Approximate values from a learned model for known or invented materials:

## Ge5H6N4 (space group P-1)
ML-HSE results
estimated energy gap: 3.0 eV

## CdIn₁₀SnTe₁₂Se₆ (space group P1)
ML-HSE results
estimated energy gap: 1.3 eV

## LiLa₂HO₃ (space group Immm)
ML-HSE results
estimated energy gap: 3.0 eV

## Sr5Ta2B4O16 (space group I-4)
ML-HSE results
estimated energy gap: 5.5 eV

## La₂Nb₃Sb₁₂Te₄Au₁₁ (space group P-43m)
ML-HSE results
estimated energy gap: 1.0 eV

## Ac2TeSe (space group Fd-3m)
ML-HSE results
estimated energy gap: 0.0 eV

## Zn₂₁Ge₃Te₁₄Se₁₁ (space group Imm2)
ML-HSE results
estimated energy gap: 0.5 eV

## Sr3W(CN)3 (space group P63/m)
ML-HSE results
estimated energy gap: 0.4 eV

## Rb₂TlYF₆ (space group P2₁/c)
ML-HSE results
estimated energy gap: 6.1 eV

## Zn₃O₂Se (space group Pca2₁)
ML-HSE results
estimated energy gap: 1.9 eV

## SrCa₂WN₄ (space group Pbca)
ML-HSE results
estimated energy gap: 3.8 eV

## Ca₂MgZnSb₂Cl₂ (space group R3m)
ML-HSE results
estimated energy gap: 1.4 eV

## CPdBi₆ (space group C2/m)
ML-HSE results
estimated energy gap: 0.0 eV

## SrHgI₂ (space group R-3m)
ML-HSE results
estimated energy gap: 3.9 eV

## LuCrO₄(OH) (space group P2₁/c)
ML-HSE results
estimated energy gap: 3.9 eV

## Ta₇AsP₈O₈ (space group Pn-3)
ML-GW (G₀W₀@r2SCAN) results
estimated energy gap: 1.0 eV

## La₈GeTa₆WO₃₂ (space group P1)
ML-GW (G₀W₀@r2SCAN) results
estimated energy gap: 5.2 eV

## CaMg₃Zn₁₂S₁₆ (space group I-4m2)
ML-HSEsol results
estimated energy gap: 3.5 eV

## Pb₄SnTeS₄ (space group P2₁)
ML-HSE results
estimated energy gap: 1.1 eV

## MgSn(PO₄)₂ (space group C2/c)
ML-HSE results
estimated energy gap: 5.4 eV

## MnAl₂Sb₂Te (space group Pca2₁)
ML-HSE results
estimated energy gap: 1.6 eV

## BeBrF (space group P4/nmm)
ML-G0W0 with spin-orbit coupling results
estimated energy gap: 8.5 eV

## Nb₂Hf₄O₁₃ (space group P321)
ML-HSE results
estimated energy gap: 4.7 eV

## CuMg₂TlZr₄ (space group Cm)
ML-HSE results
estimated energy gap: 0.0 eV

## MgMnCr6Fe2O14 (space group C2/m)
ML-HSE results
estimated energy gap: 2.7 eV

## YP₃AuF₂₁ (space group Pnnm)
ML-QSGW results
estimated energy gap: 9.0 eV

## TlCuRhSe₃ (space group Pnma)
ML-HSE results
estimated energy gap: 0.0 eV

## Hg₄OsO₅ (space group P-1)
ML-HSE results
estimated energy gap: 1.0 eV

## Na₄AlNbO₆ (space group C2)
ML-HSE results
estimated energy gap: 5.4 eV

## MgV8Zn6Co3O27 (space group Cm)
ML-HSE results
estimated energy gap: 2.5 eV

## C₁₂H₁₀AgN₃O₅ (space group C2)
ML-HSE results
estimated energy gap: 3.2 eV

## InGa7Si8Se3S21 (space group P-31m)
ML-G0W0 with spin-orbit coupling results
estimated energy gap: 2.7 eV